Predictions of a model fitted to DFT for known or invented materials (not first-principles results):

| crystal | space group | functional | remark | predicted band gap [eV] |
|---|---|---|---|---|
| VOsBe2 | #61 | ML-r2SCAN | - | 0.00 |
| SrIn2S4 | Cmcm | ML-r2SCAN+rVV10 | - | 1.12 |
| Li2InGaSe4 | #82 | ML-r2SCAN+rVV10 | - | 2.39 |
| Nb2VAg7 | #2 | ML-r2SCAN+rVV10 | - | 0.00 |
| NdRh3O6 | #12 | ML-r2SCAN | 4f levels left out | 1.84 |
| Tl2MnCdCl6 | #87 | ML-r2SCAN+rVV10 | - | 2.89 |
| La3Al4As4 | #71 | ML-r2SCAN+rVV10 | - | 0.00 |
| Cr2CoAl | #63 | ML-r2SCAN | - | 0.00 |
| Y2Mn3RuGe4 | #115 | ML-r2SCAN | - | 0.00 |
| RaInAlSe4 | #125 | ML-r2SCAN+rVV10 | - | 2.36 |
| Sc5Al3 | #123 | ML-r2SCAN | - | 0.00 |
| La7Pd2Ag2 | #44 | ML-r2SCAN | - | 0.00 |